Surrogate-model predictions

P63/mmc Nb2GaC(0001) on Fm-3m TiC(100) by ML-predicted r²SCAN+rVV10 → W_sep 4.17 J m⁻²
hexagonal LiPd (10-10)/cubic ScAl3 (100) interface by ML-predicted r²SCAN+rVV10 → W_sep 3.55 J m⁻²
cubic Laves phase YRh2 (111)/orthorhombic AlGaN2 (010) [wurtzite (10-10)] interface by ML-predicted r²SCAN+rVV10 (remark: this method failed a lab check: work of separation) → W_sep 2.54 J m⁻²
antifluorite K2Te (110)/orthorhombic PbBi2S4 (001) interface by ML-predicted r²SCAN+rVV10 → W_sep 0.48 J m⁻²
orthorhombic Ag3Sn (100)/rhombohedral Ga3PO7 (11-20) interface by ML-predicted r²SCAN+rVV10 (remark: this method failed a lab check: work of separation) → W_sep 1.59 J m⁻²
Im-3m Mo(110) on Pm-3m YbHg(111) by ML-predicted r²SCAN+rVV10 → W_sep 2.57 J m⁻²
hexagonal Al5C3N (0001)/rhombohedral Sb2Te3 (0001) interface by ML-predicted r²SCAN+rVV10 → W_sep 0.37 J m⁻²
CaF2-type NiSi2 (110)/tetragonal CuAu (110) interface by ML-predicted r²SCAN+rVV10 → W_sep 2.59 J m⁻²
γ-Ni (111)/monoclinic PbTi3O7 (001) interface by ML-predicted r²SCAN+rVV10 (remark: this method failed a lab check: work of separation) → W_sep 1.61 J m⁻²
Pb (001) on a GaN (10−10) substrate by ML-predicted r²SCAN+rVV10 (remark: this method failed its lab check) → W_sep 0.91 J m⁻²
B2 NdZn (110)/tetragonal TiGa3 (112) interface by ML-predicted r²SCAN+rVV10 → W_sep 2.4 J m⁻²
B1 NaH (100)/tetragonal Cu2ZnGeS4 (001) interface by ML-predicted r²SCAN+rVV10 → W_sep 0.74 J m⁻²
pyrochlore Gd2Ti2O7 (100)/tetragonal Ba2OTe (001) interface by ML-predicted r²SCAN+rVV10 → W_sep 0.67 J m⁻²
tetragonal YB4 (100)/rhombohedral Ba2PCl (0001) interface by ML-predicted r²SCAN+rVV10 (remark: this method failed a lab check: work of separation) → W_sep 0.6 J m⁻²
cubic TiW (110) [bcc (110)]/cubic CdTe (110) interface by ML-predicted r²SCAN+rVV10 (remark: this method failed a lab check: work of separation) → W_sep 2.01 J m⁻²
Pnma SrSnO3(010) on P42/ncm AuBr(001) by ML-predicted r²SCAN+rVV10 → W_sep 0.37 J m⁻²